Output of a DFT surrogate for real and hypothetical materials.

Calculations on SrMg₆GaSi₄ (space group P4mm) with ML-r²SCAN yield an intrinsic resistivity at 300 K of 41.8 μΩ cm.